A fitted model's guesses for possibly hypothetical materials (not calculations).

We ran ML-r2SCAN on RbTaWO$_6$ in Ima2 and found that its highest phonon frequency is 997 cm-1.
When Bi$_2$CuRuO$_6$ in P2$_1$/c is calculated with ML-r2SCAN, the highest phonon frequency is 633 cm-1.
We ran ML-r2SCAN+rVV10 on KLiThSe$_3$ in Cmcm and found that its highest phonon frequency is 395 cm-1.
We ran ML-r2SCAN on Ca$_4$Nb$_2$O$_9$ in P2$_1$/c and found that its highest phonon frequency is 828 cm-1.
When H$_{25}$C$_{23}$N$_5$Cl$_3$O$_{10}$ in P2$_1$/c is calculated with ML-r2SCAN, the highest phonon frequency is 3441 cm-1.
We ran ML-r2SCAN on Au$_4$Ir$_7$Ge$_6$ in Im$\bar{3}$m and found that its highest phonon frequency is 261 cm-1.
We ran ML-r2SCAN+rVV10 on MgSnP2S8 in P-3 and found that its highest phonon frequency is 624 cm-1.
We ran ML-r2SCAN on Fe(BrO$_3$)$_3$ in P6$_3$ and found that its highest phonon frequency is 896 cm-1.
We ran ML-r2SCAN+rVV10 on Ag$_6$TaNbSe$_8$ in Amm2 and found that its highest phonon frequency is 294 cm-1.
We ran ML-r2SCAN+rVV10 on SrTeF in C2/m and found that its highest phonon frequency is 334 cm-1.
When Zn(NH$_3$)$_2$Cl$_2$ in Pnma is calculated with ML-r2SCAN+rVV10, the highest phonon frequency is 3552 cm-1.
When Ni$_2$MoWO$_8$ in Cmc2$_1$ is calculated with ML-r2SCAN+U, the highest phonon frequency is 988 cm-1.